Predictions of a model fitted to DFT

ML-DFT-r2SCAN run on amorphous Zn63Se37 oxide (remark: a learned potential made the glass) finished: static k value = 11.1
ML-DFT-r2SCAN run on amorphous indium-germanium-selenium (29 at.% In, 16 at.% Ge and 55 at.% Se) (remark: a learned potential made the glass) finished: static k value = 19.8
ML-DFT-r2SCAN run on a-Ba24.3Hf20.7O33.5N21.4 (remark: a learned potential made the glass) finished: static k value = 16.7
ML-DFT-r2SCAN run on a-Hf29.3Ca5.1La4.7O41.4N19.5 (remark: a learned potential made the glass) finished: static k value = 21.7
ML-DFT-r2SCAN run on a-Zr-Zn-O (cation ratio Zr:Zn = 62:38) (remark: a learned potential made the glass) finished: static k value = 21.1
ML-DFT-r2SCAN run on a-Ta-Pb-Ge-O (cation ratio Ta:Pb:Ge = 74:19:7) (remark: a learned potential made the glass) finished: static k value = 18.9
ML-DFT-r2SCAN run on amorphous Sn/Si-doped In2O3 (6 cation % Sn and 4 cation % Si) (remark: a learned potential made the glass) finished: static k value = 15.7
ML-DFT-r2SCAN run on a-In-Si-W-O (cation ratio In:Si:W = 60:24:16) (remark: a learned potential made the glass) finished: static k value = 12.3
ML-DFT-r2SCAN run on amorphous chromium-hydrogen (59 at.% Cr and 41 at.% H, 2.146 g/cc) (remark: a learned potential made the glass) finished: static k value = 14.2
ML-DFT-r2SCAN run on a-Si-In-Sn-O (cation ratio Si:In:Sn = 38:33:29) (remark: a learned potential made the glass) finished: static k value = 10.4
ML-DFT-r2SCAN run on amorphous Zn-doped SiO2 (21 cation % Zn) (remark: a learned potential made the glass) finished: static k value = 4.94
ML-DFT-r2SCAN run on a-Ti-La-Y-O (cation ratio Ti:La:Y = 56:30:14) (remark: a learned potential made the glass) finished: static k value = 25.1
ML-DFT-r2SCAN run on amorphous Ni64Ti31Zr5 oxide (remark: a learned potential made the glass) finished: static k value = 18.7
ML-DFT-r2SCAN run on amorphous Ge17Sb4Te62Se17 (remark: a learned potential made the glass) finished: static k value = 24.6
ML-DFT-r2SCAN run on a-Al-La-Nb-O (cation ratio Al:La:Nb = 45:31:24) (remark: a learned potential made the glass) finished: static k value = 17.0
ML-DFT-r2SCAN run on amorphous Ag80Si17Ga3 oxide (remark: a learned potential made the glass) finished: static k value = 14.5
ML-DFT-r2SCAN run on amorphous Ca51Al24Zr14Ni11 oxynitride with 7% N (remark: a learned potential made the glass) finished: static k value = 13.7
ML-DFT-r2SCAN run on a-Si27Ba7.7La3.9O49.1N12.3 (remark: a learned potential made the glass) finished: static k value = 9.5
ML-DFT-r2SCAN run on a-In-Hf-Ga-O (cation ratio In:Hf:Ga = 70:24:6) (remark: a learned potential made the glass) finished: static k value = 16.9
ML-DFT-r2SCAN run on amorphous tantalum-arsenic-tellurium (12 at.% Ta, 51 at.% As and 37 at.% Te) (remark: a learned potential made the glass) finished: static k value = 22.1
ML-DFT-r2SCAN run on amorphous Sb56As8S23Se13 (remark: a learned potential made the glass) finished: static k value = 32.7
ML-DFT-r2SCAN run on amorphous germanium-arsenic-antimony-selenium (16 at.% Ge, 4 at.% As, 2 at.% Sb and 78 at.% Se) (remark: a learned potential made the glass) finished: static k value = 8.6
ML-DFT-r2SCAN run on a-Al-Nb-Hf-O (cation ratio Al:Nb:Hf = 56:26:18) (remark: a learned potential made the glass) finished: static k value = 14.1
ML-DFT-r2SCAN run on a-Si23.9B16.6O32.7N26.7 (remark: a learned potential made the glass) finished: static k value = 5.04